Estimates for ideal, clean interfaces

1. R-3c Ni3C(01-12) on P63/mmc BaNiO3(11-20): ML-predicted r2SCAN+rVV10 (remark: this method failed a lab check: work of separation) interfacial work of separation 1.88 J m⁻²
2. monoclinic Ta2O5(100) covered by cubic Rb2O(111): ML-predicted r2SCAN+rVV10 interfacial work of separation 0.55 J m⁻²
3. orthorhombic Pd2B(101) covered by fcc Pd(110): ML-predicted r2SCAN+rVV10 interfacial work of separation 3.98 J m⁻²
4. tetragonal BaS3(100) covered by monoclinic ZrO2(110): ML-predicted r2SCAN+rVV10 interfacial work of separation 0.61 J m⁻²
5. hexagonal V2AlC(0001) covered by hexagonal AuSn(0001): ML-predicted r2SCAN+rVV10 interfacial work of separation 3.24 J m⁻²
6. hexagonal GaS(0001) covered by bcc Mo(100): ML-predicted r2SCAN+rVV10 (remark: this method failed a lab check: work of separation) interfacial work of separation 1.69 J m⁻²
7. tetragonal Sn(110) covered by cubic ZrN(100): ML-predicted r2SCAN+rVV10 interfacial work of separation 1.41 J m⁻²
8. Cu(001)/TaN-ended TaN(0001) (ε-TaN structure): ML-predicted r2SCAN+rVV10 (remark: this method has passed no lab check, and failed one on pairs that react) interfacial work of separation 2.31 J m⁻²